Neural-network predictions for known or invented materials (not first-principles results).

ML-r2SCAN predicts that a neutral S vacancy in PbTiS4 (P21) (S-rich) has a formation energy E_f of 0.30 eV.
ML-r2SCAN+rVV10 gives a neutral Se vacancy in Nb2MnSe4 (C2/m) (Se-rich) a formation energy E_f of 3.44 eV.
ML-r2SCAN gives a neutral nitrogen monovacancy in cubic Li₃AlN₂ (No. 206) (in the nitrogen-rich limit) a formation energy E_f of 5.24 eV.
ML-r2SCAN predicts that a neutral scandium monovacancy in orthorhombic ScTa₁₀BPt₄ (No. 63) (in the scandium-rich limit) has a formation energy E_f of 3.68 eV.